La2Al7Si (P-4m2) by ML-DFT (r2SCAN) => elastic constant (C13) 57 GPa
Y4AsTe2S (P2/m) by ML-r2SCAN+rVV10 => elastic constant (C13) 55 GPa